Estimated by a model fitted to DFT

cubic TaC(100)/orthorhombic MoP₂(021)
functional: surrogate r²SCAN+rVV10
separation work: 1.44 J m⁻²

tetragonal NbAs(101)/trigonal CaCd₂Sb₂(0001)
functional: surrogate r²SCAN+rVV10
remark: this method failed a lab check: work of separation
separation work: 1.16 J m⁻²

rhombohedral Ba₃Nb₂O₈(0001)/orthorhombic Ag₂SeO₄(001)
functional: surrogate r²SCAN+rVV10
separation work: 0.52 J m⁻²

I4/m Ba2CaWO6(110) on Cmce Bi2TeO6(110)
functional: surrogate r²SCAN+rVV10
separation work: 1.35 J m⁻²

cubic MgPd(100)/NaCl-type NaI(100)
functional: surrogate r²SCAN+rVV10
remark: this method failed a lab check: work of separation
separation work: 0.85 J m⁻²

monoclinic NbSb₂(20-1)/trigonal CaCd₂Sb₂(10-11)
functional: surrogate r²SCAN+rVV10
remark: this method failed a lab check: work of separation
separation work: 0.71 J m⁻²

Fm-3m HfN(100) on P63/mmc BaAgP(0001)
functional: surrogate r²SCAN+rVV10
remark: this method failed a lab check: work of separation
separation work: 0.41 J m⁻²

corundum-type Mg₄Nb₂O₉(0001)/zinc-blende BN(111)B
functional: surrogate r²SCAN+rVV10
separation work: 2.43 J m⁻²

P6222 NbGe2(0001) on R-3m Ba3As2O8(0001)
functional: surrogate r²SCAN+rVV10
remark: this method failed a lab check: work of separation
separation work: 0.58 J m⁻²

tetragonal TaMoN(001)/tetragonal TaTe₄(100)
functional: surrogate r²SCAN+rVV10
separation work: 1.01 J m⁻²

monoclinic TaTe₂(20-1)/body-centered cubic W(100)
functional: surrogate r²SCAN+rVV10
separation work: 2.16 J m⁻²

orthorhombic AlGaN₂(010) [wurtzite (10-10)]/monoclinic ZnSiO₃(110)
functional: surrogate r²SCAN+rVV10
separation work: 0.96 J m⁻²

hexagonal Re(0001)/cubic InP(110)
functional: surrogate r²SCAN+rVV10
remark: this method failed a lab check: work of separation
separation work: 2.67 J m⁻²

P42/nmc HfO2(001) on P2/c ScNbO4(110)
functional: surrogate r²SCAN+rVV10
separation work: 1.53 J m⁻²

hexagonal TiB₂(0001)/wurtzite-stannite Cu₂MgSiS₄(010)
functional: surrogate r²SCAN+rVV10
remark: this method failed a lab check: work of separation
separation work: 2.78 J m⁻²

tetragonal Nb₃Si₂(100)/tetragonal Ti₅Te₄(110)
functional: surrogate r²SCAN+rVV10
separation work: 1.8 J m⁻²

hexagonal Nb₅N₆(0001)/cubic LaN(100)
functional: surrogate r²SCAN+rVV10
remark: this method failed a lab check: work of separation
separation work: 1.94 J m⁻²

hexagonal Ta₃AlC₂(0001)/tetragonal Ga₂AsP(001) [zincblende (100)]
functional: surrogate r²SCAN+rVV10
remark: this method failed a lab check: work of separation
separation work: 2.87 J m⁻²

P6/mmm ScB2(11-20) on P-3m1 CaMg2N2(10-11)
functional: surrogate r²SCAN+rVV10
remark: this method failed a lab check: work of separation
separation work: 1.67 J m⁻²

body-centered cubic Na(110)/cubic LaMg(110)
functional: surrogate r²SCAN+rVV10
separation work: 0.79 J m⁻²

cubic V₃Sb(111)/tetragonal InBi(001)
functional: surrogate r²SCAN+rVV10
separation work: 2.34 J m⁻²

I-4 Ti3Ge(101) on P63/mmc Hf3Al3C5(0001)
functional: surrogate r²SCAN+rVV10
separation work: 2.9 J m⁻²

tetragonal FePt(001)/cubic TmAu(100)
functional: surrogate r²SCAN+rVV10
separation work: 3.84 J m⁻²

hexagonal MoS₂(0001)/orthorhombic Bi₂GeO₅(110)
functional: surrogate r²SCAN+rVV10
separation work: 0.25 J m⁻²

interface between Ir(001) and MnP-type NiSi(210)
functional: surrogate r²SCAN+rVV10
remark: this method has passed no lab check, and failed one on pairs that react
ideal work of separation (W_sep): 4.63 J m⁻²

P63/mmc Be(0001) on Fd-3m HfMo2(100)
functional: surrogate r²SCAN+rVV10
separation work: 3.83 J m⁻²

hexagonal Hf(0001)/rhombohedral In₆WO₁₂(0001)
functional: surrogate r²SCAN+rVV10
remark: this method failed a lab check: work of separation
separation work: 4.54 J m⁻²

CrSi2-type TaGe₂(10-10)/cubic Ca₃BiN(110)
functional: surrogate r²SCAN+rVV10
remark: this method failed a lab check: work of separation
separation work: 2.42 J m⁻²

cubic Nb₃Ge(100)/trigonal La₂O₃(01-11)
functional: surrogate r²SCAN+rVV10
remark: this method failed a lab check: work of separation
separation work: 1.6 J m⁻²

MAX-phase Ti₂GaN(10-11)/hexagonal Mg(0001)
functional: surrogate r²SCAN+rVV10
separation work: 1.88 J m⁻²

interface between Cr(110) and C49-type HfSi₂(101)
functional: surrogate r²SCAN+rVV10
remark: this method has passed no lab check, and failed one on pairs that react
ideal work of separation (W_sep): 3.61 J m⁻²

tetragonal TmOI(001)/orthorhombic CoAsS(010)
functional: surrogate r²SCAN+rVV10
separation work: 0.53 J m⁻²